A fitted model's guesses for real and hypothetical materials (not calculations).

When Sb incorporated on the Sn sublattice (Sb(Sn)) in SnSeS (P3m1) is calculated with ML-HSE06 (remark: further charges may be stable), the transition level above valence band (+1/0) is 1.05 eV.